Machine-learning estimates, not calculations

## crystalline InGaZnO4, with Ga and Zn ordered in rows, Li substituting for Zn beside Fe substituting for In
ML-HSE06 results
neutral-state association energy: 0.25 eV

## 2H-AlN, Mg substituting for Al next to a Sn_Al substitution
ML-HSE06 results
energy released by the reaction Mg_Al(-1) + Sn_Al(+1) → Mg_Al–Sn_Al(0): 0.56 eV

## monoclinic ZrO2, gallium atom occupying an oxygen site next to nickel on the zirconium site
ML-HSE06 results
reaction energy gain for Ga_O(-2) + Ni_Zr(-3) → Ga_O–Ni_Zr(-5): 0.18 eV

## alpha-Al2O3 (R-3c), W atom occupying an Al site beside Ge replacing an Al atom
ML-estimated HSE06 results
energy released by the reaction Ge_Al(+1) + W_Al(+3) → Ge_Al–W_Al(+4): -1.42 eV